Machine-learning estimates, not calculations

compound, method, remark, work of separation per unit area [J/m2]
tetragonal CuInSe2(110)/rhombohedral RbSmS2(0001), surrogate r2SCAN+rVV10, -, 0.23
orthorhombic RuB2(110)/orthorhombic CsO(011), surrogate r2SCAN+rVV10, this method failed a lab check: work of separation, 0.7
Pnma YScO3(110) on Pnna BiTaO4(010), surrogate r2SCAN+rVV10, -, 1.25
hexagonal SrPd5(11-21)/cubic BaMoO3(111), surrogate r2SCAN+rVV10, -, 2.75